KNaGdNbO5 (space group P4/nmm), (001) surface; ML-r²SCAN; E_surf: 0.59 J/m^2
monoclinic Ca2Nb2O7 (space group C2/m); ML-r²SCAN; bulk modulus K: 89 GPa
amorphous Al70Ta20La10 oxynitride with 20% N; an ML model of a learned potential; ρ: 4.82 g/cm3
tetragonal BaUON2 (space group P4/mmm), Mg incorporated on the Ba sublattice; ML-HSE06 (remark: further charges may be stable); (0/1-) defect level above the top of the valence band: 1.76 eV